At the ML-r2SCAN meta-GGA level, Au4VAl3Ti5 (#51) shows a predicted bandgap of 0.00 eV.
At the ML-r2SCAN+rVV10 level, single-layer MoSi2N4 on an Al(111) electrode shows a Wad (unrelaxed) of 0.32 J/m².